A fitted model's guesses (not simulated directly).

Rh2FeC4 [Ibam], (010)-oriented surface / ML-DFT-r2SCAN / mean tensile surface stress (τ11 + τ22)/2: 1.53 N/m
CaMnAs2O8 [P-3] / ML-r2SCAN+U shifted to the HSE06 gap / refractive-index anisotropy at 589 nm: 0.044
Al3MnO [Pm-3m] / ML-DFT-r2SCAN / crystallographic density Dx: 3.80 g/cm^3
Ta5Ga3Fe3Ge3Rh3 [Cmcm] / ML-DFT-r2SCAN / atomization energy per atom: 5.74 eV/atom
Pt2CuZn3 [P4/mmm] / ML-DFT-r2SCAN / resistivity–mean free path product along the best axis: 9.7 ×10⁻¹⁶ Ω m²
Cu4Ir2Sn3Ge2 [C2/m] / ML-DFT-r2SCAN / elastic constant C13: 81 GPa
RbNaGeO3 [Pna2_1] / ML-r2SCAN shifted to the HSE06 gap / estimated absorption onset relative to the band gap: 0.301 eV
NbGe2Br6 [P-1] / ML-DFT-HSE06 / estimated Eg^dir: 1.65 eV
tin(100)/bismuth oxychloride (001) / ML-r2SCAN+rVV10 (remark: this method failed a lab check) / work of adhesion (capped at twice the metal surface energy): 0.295 J/m^2
Sc2PdIn3 [Fmmm] / ML-DFT-r2SCAN / ε2^inter(0.75 eV): 30.1
NiScAlO4 [P4_122] / ML-r2SCAN+U / band gap pressure coefficient: 5 meV/GPa
Sc5RhGa4 [P4/mmm] / ML-DFT-r2SCAN / reflectance at 633 nm: 58.1 %
NMn4V8 [I4/mmm], (110) surface / ML-DFT-r2SCAN / mean tensile surface stress (τ11 + τ22)/2: 0.22 N/m
Au2ZnK2S5 [Cm] / ML-DFT-r2SCAN / constant-volume specific heat capacity at 298 K: 0.333 J/g·K
Mg0.125Cd0.875Te/magnesium telluride interface (substrate: Zn0.375Cd0.625Te(001)) / ML-HSE06 + SOC / estimated energy gap of Cd0.875Mg0.125Te: 1.44 eV
TiV2Co9 [P4/mmm] / ML-DFT-r2SCAN / ε″(633 nm): 47.3
Mn2NiCuSb2 [F-43m] / ML-DFT-r2SCAN / plasmonic figure of merit −ε′/ε″ at 633 nm: 0.00
Ti2ScIr [P4/mmm] / ML-DFT-r2SCAN / elastic constant C13: 94 GPa
Ba3Ga2Ti2 [Immm] / ML-DFT-r2SCAN / speed of longitudinal sound waves: 3.03 km/s
Zr3ZnFe8 [R3m] / ML-DFT-r2SCAN / transport spin polarization: 37 %
C16H40Br6Zn4O5 [I-4] / ML-r2SCAN+rVV10 / c-axis electron effective mass: 0.81 m0
film of InGaSb2(112) [P-4m2] [zincblende (110)] on tin dioxide (100) [P4_2/mnm] / ML-r2SCAN+rVV10 with HSE06 band edges / conduction band offset ΔEc (positive if lower in SnO2): 0.63 eV
Ba3Fe3Se7 [P6_3mc] / ML-r2SCAN+rVV10 / estimated Eg^dir: 0.77 eV
H9NS3 [Pm-3m] / ML-HSE06+D3 / average volume per atom: 11.3 Å³/atom
MgCd4Se2S3 [P2/c] / ML-r2SCAN+rVV10 / average volume per atom: 24.3 Å³/atom
Ba4Zr4Cu2As4N5 [I-4m2] / ML-DFT-r2SCAN / D(EF): 0.182 per eV per atom
Tl2HgTaTe4 [I-42m] / ML-r2SCAN+rVV10 and r2SCAN / largest longitudinal open-circuit electric field per unit uniaxial stress: 76 mV m/N
FrRb3Sr2Br5Cl5 [I4/mmm] / ML-r2SCAN+rVV10 / hole density-of-states effective mass: 6.4 m0
Ba8In6O17 [C2/m] / ML-r2SCAN shifted to the HSE06 gap / direct optical absorption onset E_onset at 10 μm⁻¹: 3.91 eV
Nd3TaO4Cl6 [P63/m] / ML-r2SCAN+rVV10 / elastic constant C12: 40 GPa
Sc2ZrO5 [C2/c], (110)-oriented surface / ML-DFT-r2SCAN / E − E_VBM of occupied surface states: 0.353 eV
K4PtSn5Ge4 [P1], at 300 K / ML-r2SCAN+rVV10 / median lifetime of heat-carrying phonons: 12.2 ps